Sr3Ag (space group Immm, No. 71) by ML-DFT (r2SCAN) → interband ε2 (0.75 eV) 35.4
La2ZnNi2Ge4C (space group P4/mmm) by ML-DFT (r2SCAN) → interband ε2 (0.75 eV) 36.1
LaSnSe (space group I4/mmm) by ML-r2SCAN+rVV10 → interband ε2 (0.75 eV) 6.8
La3Ga3TcPt5 (space group Amm2, No. 38) by ML-DFT (r2SCAN) → interband ε2 (0.75 eV) 46.5
Sc6PtTe2 (space group P-62m, No. 189) by ML-DFT (r2SCAN) → interband ε2 (0.75 eV) 34.2
MgScIr5Rh5 (space group P-1, No. 2) by ML-DFT (r2SCAN) → interband ε2 (0.75 eV) 111
NaIr2AlSi (space group P4/nmm, No. 129) by ML-DFT (r2SCAN) → interband ε2 (0.75 eV) 30.0
BaAgNiGa3 (space group Cmcm, No. 63) by ML-DFT (r2SCAN) → interband ε2 (0.75 eV) 40.9